At the ML-r²SCAN level, a-ZrO2 with a LaZr overlayer (remark: a learned potential made the glass; this method failed a lab check) shows an effective work function of 3.6 eV. According to ML-r²SCAN, a-HfSiO4 with an Os3Hf overlayer (remark: a learned potential made the glass; this method failed a lab check) has an effective work function of 4.3 eV. At the ML-r²SCAN level, a-HfO2 with a crystalline W3MoC4 overlayer (remark: a learned potential made the glass; this method failed a lab check) shows an effective work function of 4.2 eV. According to ML-r²SCAN, a-HfSiO4 with a TiSi overlayer, with 7 interfacial O atoms per nm² (remark: a learned potential made the glass; this method failed a lab check) has an effective work function of 4.3 eV. At the ML-r²SCAN level, a-Al2O3 with a RhPd overlayer (remark: a learned potential made the glass; this method failed a lab check) shows an effective work function of 4.9 eV. At the ML-r²SCAN level, a-ZrO2 with a crystalline TiYC2 overlayer, with 7 interfacial O atoms per nm² (remark: a learned potential made the glass; this method failed a lab check) shows an effective work function of 3.8 eV. At the ML-r²SCAN level, Ru3Sc on amorphous Al2O3 (remark: a learned potential made the glass; this method failed a lab check) shows an effective work function of 4.0 eV. At the ML-r²SCAN level, CoRu on amorphous SiO2 (remark: a learned potential made the glass; this method failed a lab check) shows an effective work function of 4.4 eV. According to ML-r²SCAN, a-HfSiO4 with a Mo3Ta overlayer (remark: a learned potential made the glass; this method failed a lab check) has an effective work function of 4.1 eV. At the ML-r²SCAN level, a-HfO2 with a Ti3Ru overlayer (remark: a learned potential made the glass; this method failed a lab check) shows an effective work function of 3.6 eV. At the ML-r²SCAN level, a-ZrO2 with a crystalline OsTiN2 overlayer, with 2 interfacial O atoms per nm² (remark: a learned potential made the glass; this method failed a lab check) shows an effective work function of 4.2 eV. According to ML-r²SCAN, a-HfO2 with a crystalline Hf3Al overlayer, with 7 interfacial O atoms per nm² (remark: a learned potential made the glass; this method failed a lab check) has an effective work function of 3.5 eV. At the ML-r²SCAN level, a-ZrO2 with a crystalline Ni3Sc overlayer (remark: a learned potential made the glass; this method failed a lab check) shows an effective work function of 3.9 eV. At the ML-r²SCAN level, a-HfO2 with a MnW overlayer (remark: a learned potential made the glass; this method failed a lab check) shows an effective work function of 4.0 eV. According to ML-r²SCAN, a-Al2O3 with a crystalline TaW overlayer (remark: a learned potential made the glass; this method failed a lab check) has an effective work function of 4.2 eV. According to ML-r²SCAN, a-ZrO2 with a Ni3Ti overlayer (remark: a learned potential made the glass; this method failed a lab check) has an effective work function of 4.2 eV. According to ML-r²SCAN, a-Al2O3 with a crystalline RuTi overlayer, with 4.5 interfacial O atoms per nm² (remark: a learned potential made the glass; this method failed a lab check) has an effective work function of 4.3 eV. At the ML-r²SCAN level, a-ZrO2 with a BaCr overlayer, with 7 interfacial O atoms per nm² (remark: a learned potential made the glass; this method failed a lab check) shows an effective work function of 3.5 eV. According to ML-r²SCAN, Zr3Mg on amorphous Al2O3 (remark: a learned potential made the glass; this method failed a lab check) has an effective work function of 3.5 eV. At the ML-r²SCAN level, a-HfSiO4 with a crystalline Ti3ZrN4 overlayer, with 7 interfacial O atoms per nm² (remark: a learned potential made the glass; this method failed a lab check) shows an effective work function of 5.4 eV. According to ML-r²SCAN, a-HfO2 with a ReW overlayer (remark: a learned potential made the glass; this method failed a lab check) has an effective work function of 4.0 eV. According to ML-r²SCAN, a-ZrO2 with a Ta3V overlayer, with 7 interfacial O atoms per nm² (remark: a learned potential made the glass; this method failed a lab check) has an effective work function of 4.0 eV. At the ML-r²SCAN level, a-Al2O3 with a largely disordered AlTl overlayer (remark: a learned potential made the glass; this method failed a lab check) shows an effective work function of 3.6 eV. According to ML-r²SCAN, a-HfO2 with an AgY overlayer (remark: a learned potential made the glass; this method failed a lab check) has an effective work function of 3.3 eV. At the ML-r²SCAN level, a-HfSiO4 with a Pb3Ta overlayer (remark: a learned potential made the glass; this method failed a lab check) shows an effective work function of 4.3 eV. At the ML-r²SCAN level, a-HfO2 with a Ti3Cu overlayer, with 4.5 interfacial O atoms per nm² (remark: a learned potential made the glass; this method failed a lab check) shows an effective work function of 3.7 eV. At the ML-r²SCAN level, a-HfO2 with a TiY overlayer (remark: a learned potential made the glass; this method failed a lab check) shows an effective work function of 3.3 eV. According to ML-r²SCAN, a-Al2O3 with a crystalline Mo3ZrC4 overlayer (remark: a learned potential made the glass; this method failed a lab check) has an effective work function of 4.0 eV. According to ML-r²SCAN, a-HfO2 with an Os3Zr overlayer, with 4.5 interfacial O atoms per nm² (remark: a learned potential made the glass; this method failed a lab check) has an effective work function of 4.3 eV. According to ML-r²SCAN, a-HfSiO4 with a crystalline Zr3W overlayer, with 2 interfacial O atoms per nm² (remark: a learned potential made the glass; this method failed a lab check) has an effective work function of 3.9 eV. According to ML-r²SCAN, a-Al2O3 with a crystalline Zr3N overlayer (remark: a learned potential made the glass; this method failed a lab check) has an effective work function of 3.6 eV. According to ML-r²SCAN, a-ZrO2 with a Mo3Cu overlayer (remark: a learned potential made the glass; this method failed a lab check) has an effective work function of 4.0 eV.